To the reader: each result here is what a machine-learned model estimates the named functional would give, not a calculation or measurement. Some random noise has been added.

With estimated HSE06, the capture energy (drop in energy on adding one neutral interstitial to the neutral cluster) for a vacant site bordered by one Mg in substitutional positions in Ge after capturing a single Ni interstitial is about 2.4 eV.
Applied to the nearest-neighbour pair of Pt at a site normally held by Si and Sc occupying one Ge site in SiGe, ordered as zinc blende (the real alloy is random), estimated HSE06 gives the neutral complex binding energy as 1.2 eV.
Evaluating the defect-pair binding energy (all species neutral, positive for attraction) for the nearest-neighbour pair of one Co atom in an interstitial position and the Ag_Si substitutional defect in Si with estimated HSE06 gives 1.9 eV.
The estimated HSE06 data give the attachment energy (one extra neutral interstitial joining a neutral cluster, positive if bound) for interstitial Al attached to the Mg2V cluster in Si as 3.1 eV.
Estimated HSE06 | the nearest-neighbour configuration of one Cr atom in place of a host Si atom and a single Cu atom replacing Si in SiGe (F-43m) | neutral-pair binding energy (positive when the pair is more stable than its separate neutral parts) | 0.70 eV
Estimated incremental binding energy (separate cluster and interstitial minus the combined complex, all neutral) for the defect in germanium made by adding one vanadium atom in an interstitial position to a vacant site bordered by three Si in substitutional positions (estimated HSE06): 3.8 eV.
With the estimated HSE06 functional, the pair dissociation energy (energy needed to split the neutral pair into isolated neutral defects) for the Ni_Ge substitutional defect with an extra W atom between lattice sites as its nearest neighbour in SiGe (F-43m) works out to 1.99 eV.
What does estimated HSE06 give for the binding energy (neutral pair relative to its separate neutral parts, positive if bound) of the Br-on-Ge substitution and Ga substituting for Ge in adjacent positions in the germanium lattice? 1.53 eV.
For reference, the estimated HSE06 incremental interstitial binding energy for a complex of one vacancy and two As on adjoining lattice sites in Ge (Fd-3m) with an interstitial Li atom attached (remark: all defects neutral) is 1.92 eV.
With estimated HSE06, the pair binding energy for the nearest-neighbour configuration of P occupying one Ge site and the W_Si substitutional defect in SiGe, ordered as zinc blende (the real alloy is random) (remark: all defects neutral) is 2.03 eV.
The estimated HSE06 number for the binding energy (drop in energy from two distant neutral defects to one neutral pair) of a complex of one Ta atom in an interstitial position and the Ag-on-Ge substitution at nearest-neighbour separation in SiGe, ordered as zinc blende (the real alloy is random) is 1.95 eV.
The pair binding energy (energy of the isolated neutral defects minus that of the neutral pair) that estimated HSE06 assigns to the first-neighbour pair formed by Ba at a site normally held by Ge and an interstitial W atom in SiGe (F-43m) is about 2.18 eV.
Our estimated HSE06 estimate of the sequential binding energy (energy with which the preformed neutral cluster holds one further neutral interstitial) for interstitial B held at the vacancy-dopant cluster SeV in Si (Fd-3m) is 5.88 eV.
